Surrogate-model predictions

Within ML-predicted r²SCAN+rVV10, a CoGa (110) [Pm-3m]/SrCl2 (111) [Fm-3m] junction (remark: this method failed a lab check: work of separation) is found to have a work of separation W_sep of 0.31 J/m^2.
Within ML-predicted r²SCAN+rVV10, a Nb2Se (100) [C2/m]/TlCl (110) [Pm-3m] junction (remark: this method failed a lab check: work of separation) is found to have a work of separation W_sep of 0.76 J/m^2.
Within ML-predicted r²SCAN+rVV10, a Hf3Te2 (001) [I4/mmm]/MoC (10-11) [P-6m2] junction is found to have a work of separation W_sep of 1.22 J/m^2.
Fdd2 PdF4(100) on R-3c GaF3(10-14) was studied in ML-predicted r²SCAN+rVV10, where its work of separation W_sep equals 0.98 J/m^2.
Be(0001) on LaOCl(001) (matlockite structure) was studied in ML-predicted r²SCAN+rVV10 (remark: this method failed a lab check: a work of adhesion's change between two substrates), where its work of separation W_sep equals 0.29 J/m^2.
Fm-3m LiF(100) on I-42d CuBS2(103) was studied in ML-predicted r²SCAN+rVV10, where its work of separation W_sep equals 0.29 J/m^2.
a Bi (01-12) [R-3m]/MgCu2 (110) [Fd-3m] junction was studied in ML-predicted r²SCAN+rVV10, where its work of separation W_sep equals 1.75 J/m^2.
a ThRh3 (111) [Pm-3m]/LuIr2 (111) [Fd-3m] junction was studied in ML-predicted r²SCAN+rVV10, where its work of separation W_sep equals 3.9 J/m^2.
a MoB2 (10-14) [R-3m]/MoB (001) [I4_1/amd] junction was studied in ML-predicted r²SCAN+rVV10, where its work of separation W_sep equals 3.75 J/m^2.
Within ML-predicted r²SCAN+rVV10, Im-3m Li(100) on Fd-3m HfMo2(110) is found to have a work of separation W_sep of 2.1 J/m^2.
Fm-3m TaN(100) on Pm-3m SrMg(100) was studied in ML-predicted r²SCAN+rVV10, where its work of separation W_sep equals 1.73 J/m^2.
a V3Si (111) [Pm-3n]/Ru (0001) [P6_3/mmc] junction was studied in ML-predicted r²SCAN+rVV10, where its work of separation W_sep equals 5.06 J/m^2.